{"formula": "a-Ga–Ge–S (3 at.% Ga, 13 at.% Ge and 84 at.% S)", "xc": "an ML model of a learned potential", "density [g cm⁻³]": 2.23}
{"formula": "CsCaI3 (cesium calcium iodide)", "sg": "P63/mmc", "case": "Ca-on-Cs antisite defect", "xc": "ML-hybrid DFT (HSE06)", "remark": "further charges may be stable", "charge-state transition level (+/0) referenced to the VBM [eV]": 3.56}